Estimates, from a fitted model

Columns: ML-estimated bulk modulus [GPa]; ML-estimated Debye temperature Θ_D [kelvin]; ML-estimated melting point [kelvins]
MgFe2Se3, 42.8, 233, 1330
CoSiH6O6, 63, 559, 722
TiGeO4, 215, 675, 1575
KSr2Fe4Bi6Sb12, 52, 193, 943
CdGe0.3Sn0.7As2, 63, 231, 946
LiPrSi, 59, 348, 1478
Ba3Tl4O9, 99, 242, 1497
Mn2.43Fe0.47Ca0.12Al1.98Si2.2Ge0.8O12, 175, 678, 1621